Surrogate-model predictions

ML-predicted r²SCAN+rVV10 gives a hexagonal tantalum disilicide (10-10)/cubic cesium chloride (110) junction (remark: this method failed a lab check: work of separation) an ideal work of separation of 0.79 J/m².
ML-predicted r²SCAN+rVV10 predicts that a hexagonal hafnium diboride (11-20)/fcc gold(110) junction has an ideal work of separation of 3.19 J/m².
ML-predicted r²SCAN+rVV10 predicts that a β-Mo2N(101)/cubic iridium(110) junction has an ideal work of separation of 5.99 J/m².
ML-predicted r²SCAN+rVV10 predicts that an α2-Ti3Al(10-10)/monoclinic Pt3Si(110) junction has an ideal work of separation of 5.14 J/m².